These notes report only estimates from a machine-learned model of what the named methods would give, not calculations or measurements. Some random noise has been added.

With the surrogate DFT (r2SCAN) functional, the segregation energy (final minus initial energy as the dopant leaves the semiconductor interior for the best interface site) for the Zr<sub>5</sub>Ge<sub>3</sub>/SiGe(001) heterointerface hosting an extra vanadium atom between lattice sites (remark: an idealized interface) works out to -2.01 eV.
In the case of one niobium atom in an interstitial position added to a dopant-vacancy complex of composition As3V in silicon-I, the attachment energy (one extra neutral interstitial joining a neutral cluster, positive if bound) from surrogate hybrid DFT (HSE06) is about 2.0 eV.
The entry for the Cr_i defect at the boundary between Si(110) and a film of YGe (CrB type) (remark: an idealized interface) records the surrogate DFT (r2SCAN) segregation energy (best interface site versus semiconductor bulk, negative values favour pile-up) as about -2.57 eV.
In this work, the pairing energy (positive if bound) for neutral pair from neutral constituents for Ca_{Al}–O_{N} in AlN at the surrogate hybrid DFT (HSE06) level is 5.2 eV.
For a single nitrogen atom replacing Si sitting between the ZrRh<sub>3</sub> (relaxed from COD 1539035) film and the Si(001) surface (remark: an idealized interface), the surrogate DFT (r2SCAN) interface segregation energy (lowest-energy interface site minus semiconductor bulk site) is -2.78 eV.
Note that the surrogate DFT (r2SCAN) interfacial segregation energy for the Hf<sub>2</sub>Ni (relaxed from COD 1524523)/Si(001) heterointerface hosting one copper atom in an interstitial position (remark: an idealized interface) is -0.87 eV.
In the surrogate hybrid DFT (HSE06) description of a defect pair of a substitutional Ni impurity at the Ge site and a substitutional Ni impurity at the Si site in zinc-blende Si$_{0.5}$Ge$_{0.5}$ (an ordered alloy), the binding energy E$_{b}$ for neutral pair from neutral constituents (energy released on pairing) is about -0.1 eV.
The surrogate hybrid DFT (HSE06) defect-pair binding energy (all species neutral, positive for attraction) for manganese substituting for W as a nearest neighbour of the lithium adatom in 1L WS<sub>2</sub> is about 1.9 eV.
Turning to Si_O-S_i in rhombohedral LaAlO3, the surrogate hybrid DFT (HSE06) binding energy (positive if they attract) (between neutral defects) amounts to 4.3 eV.
The binding energy of the complex (energy released on pairing) for neutral defects that surrogate hybrid DFT (HSE06) assigns to the sodium-yttrium pair (Na$_\text{Ge}$–Y$_\text{Si}$) in zinc blende Si$_{0.5}$Ge$_{0.5}$ (ordered arrangement of the alloy atoms) is about 3.2 eV.
The surrogate hybrid DFT (HSE06) result for the binding energy (positive if they attract) (between neutral defects) of the vacancy-Al pair (v_Zn–Al_Zn) in zinc-blende ZnSe (F-43m, no. 216) is 2.8 eV.
The surrogate hybrid DFT (HSE06) functional places the pairing energy for neutral pair from neutral constituents (energy released on pairing) for the N-Pd pair (Nᵢ–Pd(Si)) in zinc-blende Si₀.₅Ge₀.₅ (alloy with ordered site occupancy) at 1.1 eV.
Surrogate hybrid DFT (HSE06) | the Mn-P pair (Mn_Si–P_Si) in diamond cubic Si | binding energy (neutral pair from neutral constituents, energy released on pairing) | 1.7 eV
